# Properties predicted by machine learning for real and hypothetical materials (not first-principles results)

VF$_{3}$·2H$_{2}$O (P2$_{1}$/c) by ML-r²SCAN+U+rVV10 (remark: without LO-TO splitting) => highest optical phonon frequency at Γ 3589 cm^-1
Co (0001) on CdF$_{2}$ (110) by ML-r²SCAN+rVV10 (remark: this method failed a lab check) => interface separation energy 1.23 J/m^2
Pd$_{2}$Ag$_{3}$Cu$_{12}$Ti$_{3}$ (Pm), (010) facet by ML-r2SCAN => surface energy γ 1.66 J/m^2
Hf3MgSc3BiC2N4 (R3m), (01-12) surface by an ML model of the study of adsorption in HSE06+D4 (starting from r²SCAN's structures) => adsorption energy ΔE_Cl calculated with HSE06+D4 -2.40 eV
ThGeNSeI (Pmmn) by ML-HSE06 => predicted energy band gap 1.64 eV
Au3Cu on InP(110) by ML-r²SCAN with HSE06 band edges (remark: this method failed a lab check) => barrier height Φ$_{Bn}$ 0.49 eV
SnBeLi$_{2}$S$_{4}$ (I$\bar{4}$2m), Li$_\text{Be}$ by ML-DD-RSH-CAM (remark: further charges may be stable) => charge-state transition level (0/+) referenced to the VBM 0.72 eV
Al$_{3}$Sc (111) on BaO (110) by ML-r²SCAN+rVV10 (remark: this method failed a lab check) => interface separation energy 1.41 J/m^2
orthorhombic Zr$_{3}$AlN (010)/InSe (0001) [P$\bar{6}$m2] junction by ML-r²SCAN+rVV10 (remark: this method failed a lab check) => work of separation per unit area 2.39 J/m^2
GaN covered by Al$_{0.8}$La$_{0.2}$O$_{1.5}$ by ML-r²SCAN with hybrid band edges (remark: a learned potential made the glass; this method failed a lab check) => conduction band offset E$_{c}$(Al$_{0.8}$La$_{0.2}$O$_{1.5}$) − E$_{c}$(GaN) 2.43 eV
ZrW2 on GaN(000-1) by ML-r2SCAN => energy per unit interface area -0.77 J/m^2
amorphous Si73Ge15Al12 oxide by ML-r2SCAN (remark: a learned potential made the glass) => low-frequency dielectric constant 4.30
Bi$_{2}$Se$_{3}$ monolayer supported on Mg (10$\bar{1}$0) by ML-r²SCAN+rVV10 => work of adhesion W$_{adh}$ for rigid separation 1.86 J/m^2
CeTiO4 (P21212) by ML-r2SCAN => effective mass of a hole (m*$_{h}$) 2.84 m_e
S$_{15}$Te$_{16}$ (C2/m) by ML-r²SCAN+U => m$_{e}$* 0.83 m_e
Ho2RhGa3 (Cm) by ML-r2SCAN => bulk modulus 96 GPa
VMgO$_{3}$F (Pca2$_{1}$) by ML-r²SCAN+rVV10 => enthalpy of formation -2.97 eV per atom
SrTe$_{2}$ (C2/c) by ML-HSE06 => high-frequency dielectric constant 10.6
IrOs$_{2}$RuB$_{6}$ (P2$_{1}$/c) by ML-r2SCAN => plasma energy 4.00 eV
crystalline Ti$_{3}$AlC$_{4}$ gate electrode on HfSiO$_{4}$ by ML-r2SCAN (remark: a learned potential made the glass) => work of adhesion W$_{ad}$ for rigid separation 2.53 J/m^2
Rh$_{3}$K$_{2}$RbF$_{12}$ (R$\bar{3}$m) by ML-r2SCAN => effective mass of a hole (m*$_{h}$) 9.1 m_e
CrNa$_{3}$Se$_{4}$ (P$\bar{4}$3m) by ML-r2SCAN => predicted energy band gap 0.00 eV
Y3Pd3P4 (I-43d), P vacancy by ML-DD-RSH-CAM (remark: further charges may be stable) => charge-state transition level (-/0) referenced to the VBM 0.52 eV
Sn$_{5}$Ru$_{6}$W (Cmmm), (010) facet by ML-r2SCAN => *NH$_{3}$ adsorption energy ΔE from r2SCAN -0.77 eV